A fitted model's guesses

Calculations on orthorhombic BeCdSe₂ (space group Pna2₁) (at a temperature of 300 K) with ML-r2SCAN+rVV10 yield an isotopically pure lattice thermal conductivity of 6.5 W/(m K).

With ML-r2SCAN meta-GGA, we obtain for the Rh₃Se₈/Ge(100) interface an interface energy of 0.53 J/m².

With ML-r2SCAN meta-GGA, we obtain for trigonal Cu₂Nb (space group P3̄m1) a resistivity at 300 K of 14.0 μΩ cm.

With ML-r2SCAN meta-GGA, we obtain for monoclinic Co₃Zn₂VMg₆O₁₆ (space group C2/c) a hole mass of 5.5 m_e.

Calculations on a strontium atom occupying a silver lattice site in tetragonal InAgS₂ (space group I4̄2d) (in the growth environment that most promotes this defect) with ML-r2SCAN with HSE06 band edges (remark: further charges may be stable) yield a formation energy with Fermi level in mid gap of 0.84 eV.

Calculations on orthorhombic MnHoGe (space group Pnma) with ML-r2SCAN meta-GGA (remark: 4f levels left out) yield a predicted band gap of 0.00 eV.

With ML-DD-RSH-CAM, we obtain for Zn on Sn's site in SnS2 (space group P63mc) (remark: further charges may be stable) a transition level above valence band (0/-1) of 1.48 eV.

Calculations on cubic Bi₆Ba₄O₁₉ (space group I23) with ML-r2SCAN, quasi-harmonic to first order yield a mean linear thermal expansion at 300 K by r2SCAN of 8.3 10⁻⁶/K.

With ML-r2SCAN meta-GGA, we obtain for a-Co₆₆Mo₁₅P₁₉ (remark: a learned potential made the glass) a formation energy of -0.07 eV/atom.

Calculations on cubic Sc₆CSb₂ (space group Fm3̄m) with ML-r2SCAN meta-GGA yield a bulk modulus of 79 GPa.

With ML-r2SCAN meta-GGA, we obtain for In2SnO5 (space group Cmcm) a static dielectric constant of 10.5.

With ML-r2SCAN meta-GGA, we obtain for a dilute Mn solute in W (space group Pm-3n) a heat of solution from its element of 0.48 eV.